Surrogate-model predictions

With ML-predicted HSE06, we obtain for a nearest-neighbor pair of an extra, interstitial nickel atom and rhenium in place of one molybdenum atom in bulk 2H-MoS2 a charge-neutral pair binding energy of 0.09 eV. Calculations on a Be_i interstitial beside a calcium atom occupying a zinc site in wurtzite ZnO with ML-HSE06 yield a neutral complex dissociation energy of 0.21 eV. With ML-estimated HSE06, we obtain for Ag on Zn's site next to Sr on In's site in InGaZnO4 (space group P2/m) (an ordered alloy) a binding energy (positive if they attract) (Fermi level at the valence band's top) of 0 eV. With ML-predicted HSE06, we obtain for B on Ga's site next to Re on Ga's site in zinc-blende GaAs (space group F-43m) (remark: shallow levels aren't counted) a E(+2/+1) − E_VBM of 0.23 eV. Calculations on the F interstitial next to the vanadium interstitial in Si with ML-predicted DFT-HSE06 (remark: shallow levels aren't counted) yield a charge-state transition level (0/1+) referenced to the VBM of 0.67 eV. With surrogate HSE06, we obtain for an extra La atom between lattice sites as a nearest neighbour of a single C atom replacing La in hexagonal La2O3 (space group P-3m1) a complex binding energy for total charge -4 of 3.77 eV. Calculations on a single Al atom replacing Ga with substitutional Te on the P site as its nearest neighbour in zinc-blende GaP with ML-estimated HSE06 yield a binding energy (Fermi level at mid-gap) of 0.01 eV. Calculations on a single Ca atom replacing Ga as a nearest neighbour of interstitial Be in β-Ga2O3 (space group C2/m) with estimated HSE06 yield a binding energy of the pair in charge state +1 of 1.13 eV. Calculations on substitutional F on the O site directly beside the W-on-Zr substitution in monoclinic ZrO2 (space group P21/c) with ML-predicted HSE06 (remark: shallow levels aren't counted) yield a thermodynamic charge transition level (-1/-2) from the valence band of 5.14 eV. With ML-estimated HSE06, we obtain for a single Sr atom replacing C adjacent to Be occupying one C site in diamond (C) an energy gain upon Be_C(-1) + Sr_C(0) → Be_C–Sr_C(-1) of 5.51 eV. With estimated HSE06, we obtain for hafnium replacing a beryllium atom paired with tantalum substituting for beryllium in wurtzite BeO a binding energy at E_F = mid-gap of -0.93 eV. With surrogate HSE06, we obtain for interstitial Na as a nearest neighbour of P substituting for Si in α-quartz SiO2 a binding energy with pair and constituents neutral of 3.72 eV. Calculations on a complex of Si in place of one Hf atom and interstitial C in monoclinic HfO2 with surrogate HSE06 yield a binding energy for all-neutral constituents of 2.19 eV. Calculations on Li on the W site next to Re on the W site in 2H-WS2 with ML-estimated HSE06 (remark: shallow levels aren't counted) yield a transition level for 0/-1 relative to the VBM of 0.25 eV. Calculations on a complex of substitutional Li on the W sublattice and O replacing a Se atom in 2H-WSe2 with ML-estimated HSE06 yield a E_B (neutral) of 0.81 eV. With estimated HSE06, we obtain for a missing Al atom paired with interstitial Li in θ-Al2O3 (remark: shallow levels aren't counted) a +1/0 level relative to the VBM of 0.39 eV.